Machine-learning estimates (not calculations):

With ML-r2SCAN meta-GGA, we obtain for cubic spinel zinc silicate an energy offset of the second conduction band from the first of 2.19 eV. With ML-r2SCAN meta-GGA, we obtain for MgH2P2O7 (C2/c) an energy offset of the second conduction band from the first of 1.61 eV. Calculations on AgMoK2H6 (P-3m1) with ML-r2SCAN meta-GGA yield an energy offset of the second conduction band from the first of 0.71 eV. With ML-r2SCAN meta-GGA, we obtain for RhRbGeO4 (Imma) an energy offset of the second conduction band from the first of 0.21 eV.